ML estimates for materials that may not exist (not first-principles results):

compound; functional; remark; electron barrier [eV]
LaPt2 on AlP(110); ML-r2SCAN with HSE06 band edges; this method failed a lab check; 0.8
β-Ga2O3(100) covered by Zr5Si3; ML-r2SCAN with HSE06 band edges; this method failed a lab check; 0.1
SiGe(110) covered by HfIr3; ML-r2SCAN with HSE06 band edges; this method failed a lab check; 0.7
InGaP2(001) covered by ZrGa2; ML-r2SCAN with HSE06 band edges; this method failed a lab check; 0.7
GaAs(001) covered by W2B; ML-r2SCAN with HSE06 band edges; this method failed a lab check; 0.6
RhO2 on AlGaSb2(001); ML-r2SCAN with HSE06 band edges; this method failed a lab check; 0.9
ZnO(000-1) covered by Ti4P3; ML-r2SCAN with HSE06 band edges; this method failed a lab check; 0.1
H-terminated diamond(111) covered by TiFe2Ga; ML-r2SCAN with HSE06 band edges; this method failed a lab check; 4.7